These calculated values have been blurred a little, so none is exact.

The segregation energy (from the interior of InP) for zinc sitting on aluminum or indium sites where the In₀.₅Al₀.₅As layer meets the underlying InP(001) (1.43×10¹⁴ atoms/cm²), according to approximate DFT-HSE06, is about -0.09 eV.
If approximate DFT-r2SCAN is used for diffusion of the N_C-V_C complex in 4H-CSi (q = -1), the resulting upper bound on the migration barrier (in all three dimensions) is 5.2 eV.
In the approximate DFT-HSE06 description of a Se_As-In_Ga pair in AsGa, the binding energy (positive if they attract) (Fermi level at the conduction band's bottom) is about 0.15 eV.
For C on N's site next to C on N's site in wurtzite GaN (P63mc), the approximate DFT-r2SCAN lowest energy found relative to the nearest pair (charge -2, 4.5 Å apart) is -0.2 eV.
Evaluating the work of separation for α-Cr₂O₃ (0001) deposited on tetragonal HfO₂ (001) with approximate r²SCAN+rVV10 gives about 1.28 J/m².
The approximate DFT-r2SCAN solute-vacancy binding energy (positive if they attract) for diffusion of the Ti_Mo-V_Mo complex in Mo is about -0.04 eV.
Our approximate DFT-r2SCAN estimate of the segregation energy at the deepest site for the W(Na) alloy at 850 K is -1.22 eV.
Question: For monolayer Bi₂Se₃ supported on Cu (100) (remark: the sheet didn't stay whole; this method failed a lab check: a barrier's change between two contacts, against spectra), what is the electron barrier in approximate r²SCAN+rVV10 with HSE06 band edges? Answer: -0.77 eV.
The electron barrier from the first layer into the second obtained with approximate HSE06 + SOC for the junction between GaSb and InAlSb (25% In), coherently strained to (001)-oriented In₀.₂₅Al₀.₇₅Sb is 0.78 eV.
The table lists the approximate DFT-HSE06 transition level below conduction band (-2/-5) for a Ta_Hf-Mg_Hf pair in HfO₂ (Pca2₁) (remark: some electrons of Mg_Hf–Ta_Hf(-5) may be the host's own; Mg_Hf–Ta_Hf(-5) may not be converged) as about 0.8 eV.
Checked the approximate DFT-r2SCAN segregation energy (from the interior of Al0.25Ga0.75As) for beryllium sitting on aluminum or gallium sites where the Al₀.₂₅Ga₀.₇₅As layer meets the underlying GaAs(001) (1.56×10¹⁴ atoms/cm²) and got about 0.02 eV.
In the case of an Oᵢ-Hf_La pair in A-La₂O₃, the metastable transition level above valence band (-1/-2) from approximate DFT-r2SCAN is 4.41 eV.
For a Sr_Hf-Al_Hf pair in ordered Hf₀.₅Zr₀.₅O₂ (Pc, ordered mixed crystal) (remark: the host may rearrange around Al_Hf–Sr_Hf(-1)), the metastable transition level above valence band (-1/-2) at the approximate DFT-HSE06 level of theory is 2.37 eV.
Going by approximate DFT-HSE06, the segregation energy (from the interior of Ge) for Pb in place of Ge or Si at the interface of Ge on Si(110) (1.59×10¹⁴ per cm²) should be 0.0 eV.
The approximate DFT-HSE06 data give the binding energy (positive if they attract) (Fermi level at mid-gap) for a Ca_Ga-Al_Ga pair in beta-Ga₂O₃ (C2/m) as -0.2 eV.
The entry for a Sc_Ga-In_Ga pair in GaN records the approximate DFT-HSE06 binding energy (positive if they attract) (between neutral defects) as about 0.25 eV.
